Task: estimate the ML model of the study of adsorption in HSE06 (starting from r²SCAN's structures) result for a (101) slab of Ca₂Rb₃SbO₆ (space group C2/m, no. 12).
Answer: E_ads of OH (HSE06) 0.99 eV

Task: estimate the ML-HSE06 result for Mn₂Cu₃Si₂SnSe₄S₄ (space group Pm, no. 6).
Answer: high-frequency dielectric constant 7.09